Estimates for ideal, clean interfaces

{"formula": "TmIn3(100)/Ti3O(0001) interface", "xc": "ML-estimated r²SCAN+rVV10", "work of separation [J m-2]": 3.18}
{"formula": "Hf(0001)/Sn-terminated CaSnO3(010) (orthorhombic perovskite type)", "xc": "ML-estimated r²SCAN+rVV10", "remark": "this method failed a lab check: a work of adhesion's change between two substrates", "work of separation [J m-2]": 4.96}
{"formula": "W2C(010)/PtIn2(111) interface", "xc": "ML-estimated r²SCAN+rVV10", "work of separation [J m-2]": 2.68}
{"formula": "SrS2(112)/ZnTe(100) interface", "xc": "ML-estimated r²SCAN+rVV10", "work of separation [J m-2]": 0.63}
{"formula": "P63/mmc Ti(0001) on P-3m1 MgCl2(0001)", "xc": "ML-estimated r²SCAN+rVV10", "remark": "this method failed a lab check: work of separation", "work of separation [J m-2]": 0.27}
{"formula": "Nd(0001)/HfN(100) interface", "xc": "ML-estimated r²SCAN+rVV10", "work of separation [J m-2]": 1.89}
{"formula": "Hf(10-10)/tetragonal MoO2(001) interface", "xc": "ML-estimated r²SCAN+rVV10", "work of separation [J m-2]": 4.32}
{"formula": "TiB(210)/TbZn(100) interface", "xc": "ML-estimated r²SCAN+rVV10", "work of separation [J m-2]": 3.06}
{"formula": "Pd(111)/Ni2Ge(100) interface", "xc": "ML-estimated r²SCAN+rVV10", "work of separation [J m-2]": 3.43}
{"formula": "R-3m RbLuO2(10-14) on P63mc InN(10-10)", "xc": "ML-estimated r²SCAN+rVV10", "work of separation [J m-2]": 0.98}
{"formula": "P63/mcm Zr5Si3(10-10) on P63/mcm Zr5Al3C(10-10)", "xc": "ML-estimated r²SCAN+rVV10", "work of separation [J m-2]": 4.11}
{"formula": "Ta3AlC2(0001)/HoHg(110) interface", "xc": "ML-estimated r²SCAN+rVV10", "work of separation [J m-2]": 3.3}
{"formula": "BP(110)/YNiBi(110) interface", "xc": "ML-estimated r²SCAN+rVV10", "work of separation [J m-2]": 1.96}
{"formula": "Hf3Si2(110)/TlF(100) interface", "xc": "ML-estimated r²SCAN+rVV10", "remark": "this method failed a lab check: work of separation", "work of separation [J m-2]": 1.38}
{"formula": "ThTe(110)/CaF2(110) interface", "xc": "ML-estimated r²SCAN+rVV10", "remark": "this method failed a lab check: work of separation", "work of separation [J m-2]": 1.14}
{"formula": "NiAl(110) on WO3(010) (monoclinic tungsten trioxide structure)", "xc": "ML-estimated r²SCAN+rVV10", "remark": "this method failed a lab check: a work of adhesion's change between two substrates", "work of separation [J m-2]": 1.26}
{"formula": "R-3m LiPb(11-20) on Pm-3m K3AuO(100)", "xc": "ML-estimated r²SCAN+rVV10", "remark": "this method failed a lab check: work of separation", "work of separation [J m-2]": 0.54}
{"formula": "P4/ncc Sr3SiO5(100) on Cmmm CdUO4(010)", "xc": "ML-estimated r²SCAN+rVV10", "work of separation [J m-2]": 0.76}
{"formula": "LiBr(110)/GaAs(110) interface", "xc": "ML-estimated r²SCAN+rVV10", "work of separation [J m-2]": 0.65}
{"formula": "ZrRh3(111)/GaS(0001) interface", "xc": "ML-estimated r²SCAN+rVV10", "remark": "this method failed a lab check: work of separation", "work of separation [J m-2]": 1.35}
{"formula": "Pnma Ru2Si(100) on Fm-3m Ca(110)", "xc": "ML-estimated r²SCAN+rVV10", "work of separation [J m-2]": 3.02}
{"formula": "Pm-3m LaPb3(110) on P63/mmc Ru(10-11)", "xc": "ML-estimated r²SCAN+rVV10", "work of separation [J m-2]": 2.85}
{"formula": "P6222 NbSi2(10-10) on Fddd RuGa2(111)", "xc": "ML-estimated r²SCAN+rVV10", "remark": "this method failed a lab check: work of separation", "work of separation [J m-2]": 3}
{"formula": "Pm-3m YZn(100) on P4/mbm Ta3B2(111)", "xc": "ML-estimated r²SCAN+rVV10", "work of separation [J m-2]": 3.55}